Neural-network predictions for known or invented materials (not first-principles results).

the InₓGa₁₋ₓP (x = 0.5)/In₀.₇₅Al₀.₁₂₅Ga₀.₁₂₅As₀.₃₁₂₅P₀.₆₈₇₅ heterojunction on a (001) GaAs₀.₃₇₅P₀.₆₂₅ substrate was studied in ML-HSE06 + spin-orbit coupling, where its predicted Eg(first layer) equals 1.97 eV.
CsCuO in Cmcm was studied in ML-r²SCAN+rVV10, where its F_vib including zero-point energy at 200 K equals 6.0 meV atom⁻¹.
Y₄CPZn₂ in P4/nmm was studied in ML-r²SCAN, where its absorption cross section per particle volume (C_abs/V) for a small sphere immersed in water, 700 to 1350 nm equals 7.76 μm²/μm³.
Ba₃In₂O₆(001) (I4/mmm)/AlN(112̄0) (P6₃mc) was studied in ML-r²SCAN+rVV10, where its shortest interatomic distance across the interface equals 1.84 Å.